Approximate values from a learned model for possibly hypothetical materials

According to ML-r²SCAN, La5Au3 [P63/mcm] has an interband ε2 (1 eV) of 46.3.

At the ML-r²SCAN level, La2Y3Mg5Zr12Pt18 [P63/mmc, hexagonal] shows an interband ε2 (1 eV) of 39.4.

According to ML-r²SCAN, Re2VO6 [C2/c] has an interband ε2 (1 eV) of 12.7.

At the ML-r²SCAN level, Gd3Mg7Ti21Ir14Pd5 [I4/mmm] shows an interband ε2 (1 eV) of 35.2.